Surrogate-model predictions

According to estimated r²SCAN+rVV10, ZrSi₂(010) (Cmcm)/Hf₂N₂S(01-11) (P-3m1) (remark: this method failed a lab check: work of separation) has an ideal work of separation of 2.35 J/m^2.
At the estimated r²SCAN+rVV10 level, Ir₃Si(110) (I4/mcm)/Ag₃AsSe₃(11-20) (R3c) (remark: this method failed a lab check: work of separation) shows an ideal work of separation of 2.31 J/m^2.
At the estimated r²SCAN+rVV10 level, P63/mmc Er(10-10) on P6/mmm YbSi2(11-21) shows an ideal work of separation of 2.97 J/m^2.
According to estimated r²SCAN+rVV10, ThTe(110) (Pm-3m)/CsPbCl₃(100) (Pm-3m) (remark: this method failed a lab check: work of separation) has an ideal work of separation of 0.97 J/m^2.
According to estimated r²SCAN+rVV10, ScB₁₂(110) (Fm-3m)/HfO₂(110) (Fm-3m) (remark: this method failed a lab check: work of separation) has an ideal work of separation of 2.88 J/m^2.
According to estimated r²SCAN+rVV10, Pd(100) (Fm-3m)/BAs(100) (F-43m) (remark: this method failed a lab check: work of separation) has an ideal work of separation of 3.6 J/m^2.
At the estimated r²SCAN+rVV10 level, Im-3m Cs(100) on R-3m Ti5Al2C3(0001) shows an ideal work of separation of 0.66 J/m^2.
According to estimated r²SCAN+rVV10, SnO(001) (P4/nmm)/Bi₂TeO₆(010) (Cmce) has an ideal work of separation of 1.37 J/m^2.
At the estimated r²SCAN+rVV10 level, NbIr₃(100) (Pm-3m)/Ni₃S₂(10-11) (R32) shows an ideal work of separation of 3.58 J/m^2.
At the estimated r²SCAN+rVV10 level, ThNi₂(10-11) (P6/mmm)/AlGaN₂(110) (Pmc2₁) [wurtzite (10-10)] (remark: this method failed a lab check: work of separation) shows an ideal work of separation of 2.89 J/m^2.
At the estimated r²SCAN+rVV10 level, MoC(10-10) (P-6m2)/Y₂C₃(110) (I-43d) shows an ideal work of separation of 3.29 J/m^2.
At the estimated r²SCAN+rVV10 level, TiRu(100) (Pm-3m)/Bi₂O₂Se(101) (I4/mmm) (remark: this method failed a lab check: work of separation) shows an ideal work of separation of 3.24 J/m^2.
At the estimated r²SCAN+rVV10 level, Im-3m Nb(110) on Pnma LaLuO3(001) (remark: this method failed a lab check: work of separation) shows an ideal work of separation of 2.12 J/m^2.
According to estimated r²SCAN+rVV10, SrS₂(100) (I4/mcm)/La₂O₂Se(01-11) (P-3m1) has an ideal work of separation of 0.76 J/m^2.
At the estimated r²SCAN+rVV10 level, Pnma BaCu2Se2(100) on P4/nmm PrOBr(001) shows an ideal work of separation of 0.42 J/m^2.
According to estimated r²SCAN+rVV10, CoGa₃(111) (P4₂/mnm)/WSi₂(110) (I4/mmm) has an ideal work of separation of 2.74 J/m^2.